Neural-network predictions for possibly hypothetical materials

The (010) surface plane of Be23Ti5N22 (Pmm2) was studied in ML-r²SCAN, where its ionization potential (IP) equals 4.71 eV.
The (11-1) surface plane of ZnSi2O5 (P2/c) was studied in ML-r²SCAN, where its ionization potential (IP) equals 7.43 eV.